# Values estimated by a neural network for known or invented materials (not first-principles results)

With ML-r2SCAN, we obtain for InGa2P3 (P3m1) a mean κ$_{lat}$ at 300 K with no phonon–isotope scattering (r2SCAN phonon BTE) of 48 W/(m·K).
Calculations on Zn$_2$SiO$_4$ (P$\bar{3}$m1, No. 164) with ML-r2SCAN yield an electronic contribution to the dielectric constant from r2SCAN of 3.15.
Calculations on 1L ZrSe$_2$ contacted by TaSe$_2$ with ML-r2SCAN+rVV10 yield an ideal work of separation (unrelaxed) of 0.26 J/m².
With ML-r2SCAN+rVV10, we obtain for Sb(0001) on MoN(0001) (δ-MoN structure) (remark: this method failed a lab check) a work of separation of 0.89 J/m².
Calculations on the (01$\bar{1}$5) surface of La$_2$PdRu$_3$ (R$\bar{3}$m, No. 166) with ML-r2SCAN yield a surface formation energy of 1.39 J/m².
Calculations on the (0001) surface of Ti$_2$AlCu$_4$Ge (P$\bar{3}$m1, No. 164) with ML-r2SCAN yield a workfunction of 4.16 eV.
Calculations on Ca10In3Cu2Ag10 (P4/mmm) with ML-r2SCAN yield an estimated electronic band gap of 0.00 eV.
Calculations on 1L GeSe contacted by Au(110) with ML-r2SCAN+rVV10 yield an ideal work of separation (unrelaxed) of 1.11 J/m².
Calculations on Ba$_2$Sb$_2$Te (I4/mmm, No. 139) with ML-r2SCAN+rVV10 yield a G-modulus of 19.1 GPa.
Calculations on La$_3$TaO$_7$ (P$\bar{1}$, No. 2) with ML-r2SCAN yield a static relative permittivity of 33.3.
With ML-r2SCAN and r2SCAN+rVV10, we obtain for Tm$_2$In$_2$Bi$_2$S$_9$ (P$\bar{1}$, No. 2) a static relative permittivity of 23.7.
Calculations on the (100) surface of Cs$_4$Sr$_3$F$_{10}$ (Cmce, No. 64) (from the bulk band edges) with ML-r2SCAN yield an E$_{vac}$ − E$_{VBM}$ of 6.65 eV.